These calculated values have been blurred a little, so none is exact

Formula	Symmetry	System	Functional	Result
ferroelectric orthorhombic HfO<sub>2</sub>	-	Si<sub>Hf</sub>–O<sub>i</sub>	approximate HSE06	complex binding energy ((Si<sub>Hf</sub>-O<sub>i</sub>)<sup>+1</sup> from Si<sub>Hf</sub><sup>+1</sup> + O<sub>i</sub><sup>0</sup>, > 0 is attractive) 1.75 eV
wurtzite AlN	P6<sub>3</sub>mc	Ca<sub>Al</sub>–Zr<sub>Al</sub>	approximate HSE06	E(0/+1) - E<sub>VBM</sub> 0.84 eV
cubic diamond (C)	-	Al<sub>C</sub>–H<sub>i</sub>	approximate HSE06	complex binding energy ((Al<sub>C</sub>-H<sub>i</sub>)<sup>-1</sup> from Al<sub>C</sub><sup>-1</sup> + H<sub>i</sub><sup>0</sup>, > 0 is attractive) -0.53 eV